Estimated by a model fitted to DFT

We ran ML-r²SCAN+rVV10 on rhombohedral NaRhO2 (0001) on top of cubic Ar (111) and found that its work of separation per unit area is 0.2 J/m2.
We ran ML-r²SCAN+rVV10 on cubic TiC (100) on top of α-MoGe2 (001) and found that its work of separation per unit area is 2.92 J/m2.
We ran ML-r²SCAN+rVV10 on tetragonal VNi3 (001) on top of cubic V3Sn (100) and found that its work of separation per unit area is 4.68 J/m2.
We ran ML-r²SCAN+rVV10 on Im-3m Ir3Ge7(110) on P213 PdGa(110) and found that its work of separation per unit area is 2.53 J/m2.
We ran ML-r²SCAN+rVV10 on CsCl-type HoHg (110) on top of orthorhombic Ba2ZnSb2 (010) (remark: this method failed a lab check: work of separation) and found that its work of separation per unit area is 1.05 J/m2.
We ran ML-r²SCAN+rVV10 on C15 NdMg2 (100) on top of cubic GaSb (100) (remark: this method failed a lab check: work of separation) and found that its work of separation per unit area is 2.33 J/m2.
When orthorhombic RuB2 (100) on top of hexagonal WS2 (0001) is calculated with ML-r²SCAN+rVV10 (remark: this method failed a lab check: work of separation), the work of separation per unit area is 0.72 J/m2.
We ran ML-r²SCAN+rVV10 on tetragonal MgF2 (110) on top of monoclinic LaVO4 (001) and found that its work of separation per unit area is 0.56 J/m2.
When tetragonal W5Si3 (101) on top of Chevrel-phase Mo3Te4 (10-11) is calculated with ML-r²SCAN+rVV10, the work of separation per unit area is 2.1 J/m2.
We ran ML-r²SCAN+rVV10 on cubic SrPd2 (100) on top of trigonal Sc2C (0001) and found that its work of separation per unit area is 2.76 J/m2.
We ran ML-r²SCAN+rVV10 on monoclinic HfTe3 (001) on top of hexagonal PbI2 (0001) [4H polytype] (remark: this method failed a lab check: work of separation) and found that its work of separation per unit area is 0.23 J/m2.
We ran ML-r²SCAN+rVV10 on P4/mmm TiAl(001) on I4mm Pb2ZrTiO6(110) [perovskite (100)] (remark: this method failed a lab check: work of separation) and found that its work of separation per unit area is 3.42 J/m2.
When tetragonal Ni3P (110) on top of tetragonal PbTiO3 (100) is calculated with ML-r²SCAN+rVV10 (remark: this method failed a lab check: work of separation), the work of separation per unit area is 1.23 J/m2.
We ran ML-r²SCAN+rVV10 on P63/mmc V2AlC(0001) on Fm-3m K2S(111) (remark: this method failed a lab check: work of separation) and found that its work of separation per unit area is 0.52 J/m2.
When chalcopyrite CaGeN2 (001) on top of cubic SrN2O6 (100) is calculated with ML-r²SCAN+rVV10, the work of separation per unit area is 1.21 J/m2.
We ran ML-r²SCAN+rVV10 on cubic Rb2O (110) on top of hexagonal TlInS2 (0001) and found that its work of separation per unit area is 0.65 J/m2.
We ran ML-r²SCAN+rVV10 on hexagonal Hf3Al3C5 (0001) on top of rhombohedral CaCO3 (10-11) (remark: this method failed a lab check: work of separation) and found that its work of separation per unit area is 1.11 J/m2.
When Pm-3n Mo3Ge(111) on Pmmn Ag3Sn(100) is calculated with ML-r²SCAN+rVV10, the work of separation per unit area is 2.83 J/m2.
We ran ML-r²SCAN+rVV10 on cubic CoSi (110) on top of cubic PdCu3 (110) and found that its work of separation per unit area is 3.38 J/m2.
When cubic LuS (100) on top of orthorhombic CaAg (001) is calculated with ML-r²SCAN+rVV10, the work of separation per unit area is 1.11 J/m2.
We ran ML-r²SCAN+rVV10 on tetragonal TaO2 (101) on top of rhombohedral KPrS2 (10-14) (remark: this method failed a lab check: work of separation) and found that its work of separation per unit area is 0.64 J/m2.
We ran ML-r²SCAN+rVV10 on rhombohedral NiS (11-20) on top of rhombohedral BiI3 (01-12) (remark: this method failed a lab check: work of separation) and found that its work of separation per unit area is 0.42 J/m2.
We ran ML-r²SCAN+rVV10 on CsCl-type TbZn (111) on top of delafossite PtCoO2 (01-12) and found that its work of separation per unit area is 3.58 J/m2.
We ran ML-r²SCAN+rVV10 on cubic Cu3NbSe4 (100) on top of tetragonal XeF2 (101) and found that its work of separation per unit area is 0.42 J/m2.
We ran ML-r²SCAN+rVV10 on tetragonal V3B2 (201) on top of trigonal NiTe2 (0001) and found that its work of separation per unit area is 2.11 J/m2.
We ran ML-r²SCAN+rVV10 on P63/mmc CrSb(0001) on R-3m AgScO2(0001) (remark: this method failed a lab check: work of separation) and found that its work of separation per unit area is 2.52 J/m2.
When rutile RuO2 (101) on top of hexagonal CuScO2 (11-20) is calculated with ML-r²SCAN+rVV10 (remark: this method failed a lab check: work of separation), the work of separation per unit area is 1.14 J/m2.
We ran ML-r²SCAN+rVV10 on bcc Na (110) on top of hexagonal InGaO3 (11-20) (remark: this method failed a lab check: work of separation) and found that its work of separation per unit area is 2.11 J/m2.
When delafossite PtCoO2 (11-20) on top of tetragonal MgF2 (100) is calculated with ML-r²SCAN+rVV10 (remark: this method failed a lab check: work of separation), the work of separation per unit area is 1.03 J/m2.
When Pnma PdGe(111) on P63/mmc Ti2InN(0001) is calculated with ML-r²SCAN+rVV10, the work of separation per unit area is 4.01 J/m2.
We ran ML-r²SCAN+rVV10 on Fd-3m MgCu2(100) on P63/mmc MoSe2(0001) (remark: this method failed a lab check: work of separation) and found that its work of separation per unit area is 0.93 J/m2.
When the TiAl (101)–ZnAl2O4 (001) interface is calculated with ML-r²SCAN+rVV10 (remark: this method failed a lab check: a work of adhesion's change between two substrates), the interface separation energy is 1.47 J/m2.